# Output of a DFT surrogate for known or invented materials

formula  theory  remark  formation energy [eV/atom]
amorphous LuLaTiOx (Lu:La:Ti = 63:27:10)  ML-r²SCAN+rVV10  a learned potential made the glass  -3.70